Estimates, from a fitted model

For each compound: ML-estimated elastic stiffness constant C11 [gigapascals]; ML-estimated volume per atom [Å³]; ML-estimated θ_D [K]; ML-estimated incompressibility [gigapascals]; ML-estimated ΔH_f [eV/atom]
Li0.67Na0.33F | 105 9.69 593 58 -3.14
Cs2MnAg4Pt2F18 | 49.9 16.01 170 29 -1.86
MgP | 112 19.67 462 62 -0.68
Nb0.85P0.15 | 282 17.05 350 200 -0.36
Co0.95O0.05 | 255 11.15 430 180 -0.06
MgVCr | 148 15.61 395 90 0.06
SiO (silicon monoxide) | 130 15.57 518 39 -2.12
LuNi2O2C | 303 11.06 347 170 -1.51
ZrFe2Hg2N | 195 15.08 268 120 -0.42
Mg0.93Mn0.07O2H2 | 148 8.17 568 42 -1.87
Mn0.98Hg0.007Mg0.003Ca0.01TiSe3 | 101 21.1 238 49 -1.07
HoNi2B2Te | 230 14.16 342 130 -0.63
Ba3GaCl3F6 | 75 19.64 257 47 -3.46
K7Cr2Pt2Cl17 | 29.0 26.2 189 18 -1.67
CuMg(CO3)2 | 237 9.43 576 100 -1.79
PVSe4 | 89 23.5 194 27 -0.47